Predictions of a model fitted to DFT for materials that may not exist (not simulated directly):

When MgCa$_{2}$As$_{2}$O$_{8}$ (space group P2$_{1}$/c, #14) is calculated with ML-r²SCAN + SOC, the k-linear conduction-band spin-splitting coefficient is 0.0000 eV Å.